Neural-network predictions for real and hypothetical materials (not simulated directly):

ML-r2SCAN+U predicts that orthorhombic Tl₅YO₄ (Pbca, no. 61) has a mh* of 1.35 m_e.